Ge(111) contacted by La$_2$Sn$_5$ / ML-r²SCAN with HSE06 band edges (remark: this method failed a lab check) / n-type Schottky barrier: 0.51 eV
Si$_8$Ni$_2$Ir$_4$PtRh$_{21}$ (P$\bar{3}$m1) / ML-r²SCAN / Drude plasma energy ħΩ_p: 3.25 eV